Estimates, from a fitted model

# ML-estimated formation enthalpy [eV atom⁻¹]; ML-estimated volume per atom [Å³/atom]
CsUO3, -3.2 17.26
UAgN3, -0.55 13.67
MgUAu, -0.36 22.1
K12U3Cr2O18, -2.5 16.86
GdHgPo, -0.9 28.7
AuPo, 0.02 27.3
ThPt3, -1.1 18.37
SbPoI, -0.17 36.0
Y2.66Th0.34Fe5O12, -2.6 12.00
Cs6Np4S3O22, -2.5 19.17
Np2S5, -1.5 20.9
UZr2S6, -1.8 22.7
U2.55Ti0.45O6, -3.6 13.43
ThFeS, -1.2 19.13
U2.75Zr0.25N6, -1.5 12.44
AmAgAsF9, -2.7 14.71